{"formula": "Hg2SnF6", "sg": "Pm", "xc": "ML-r²SCAN+rVV10", "density-of-states mass m_d* for holes [mₑ]": 3.6}
{"formula": "C22H36Sr6NiO2S4", "sg": "P-1", "xc": "ML-r²SCAN+rVV10", "density-of-states mass m_d* for holes [mₑ]": 11}
{"formula": "Ag2GeS3", "sg": "Imm2, No. 44", "xc": "ML-HSE06 with spin–orbit coupling", "density-of-states mass m_d* for holes [mₑ]": 1.1}
{"formula": "CsSrAs9N24", "sg": "I4mm, No. 107", "xc": "ML-DFT-r2SCAN", "density-of-states mass m_d* for holes [mₑ]": 7}
{"formula": "LiCuIn2Se4", "sg": "I-4", "xc": "ML-DFT-r2SCAN", "density-of-states mass m_d* for holes [mₑ]": 2.1}
{"formula": "Zr2CoPdBi2", "sg": "I-42d, No. 122", "xc": "ML-DFT-r2SCAN", "density-of-states mass m_d* for holes [mₑ]": 3.3}
{"formula": "Rb5Na6La11O22", "sg": "C2, No. 5", "xc": "ML-DFT-r2SCAN", "density-of-states mass m_d* for holes [mₑ]": 7}
{"formula": "Cs3NpF7", "sg": "Cm, No. 8", "xc": "ML-DFT-r2SCAN", "density-of-states mass m_d* for holes [mₑ]": 30}
{"formula": "KBe2P2N5", "sg": "I4/m, No. 87", "xc": "ML-DFT-r2SCAN", "density-of-states mass m_d* for holes [mₑ]": 3.3}
{"formula": "KLaTe4", "sg": "P1", "xc": "ML-r²SCAN+rVV10", "density-of-states mass m_d* for holes [mₑ]": 1.1}
{"formula": "PdSeF6", "sg": "R-3, No. 148", "xc": "ML-DFT-r2SCAN", "density-of-states mass m_d* for holes [mₑ]": 3.7}
{"formula": "NaKAs2O6", "sg": "C2/c", "xc": "ML-DFT-r2SCAN", "density-of-states mass m_d* for holes [mₑ]": 11}
{"formula": "Na3UN3", "sg": "Pm-3m", "xc": "ML-DFT-r2SCAN", "density-of-states mass m_d* for holes [mₑ]": 3.0}
{"formula": "LiBe2PH2", "sg": "P21/m, No. 11", "xc": "ML-DFT-r2SCAN", "density-of-states mass m_d* for holes [mₑ]": 1.9}
{"formula": "Tl2AuNCl6", "sg": "C2/m, No. 12", "xc": "ML-r²SCAN+rVV10", "density-of-states mass m_d* for holes [mₑ]": 4}
{"formula": "Ga2AlCrSe6", "sg": "C2/c, No. 15", "xc": "ML-DFT-r2SCAN", "density-of-states mass m_d* for holes [mₑ]": 1.5}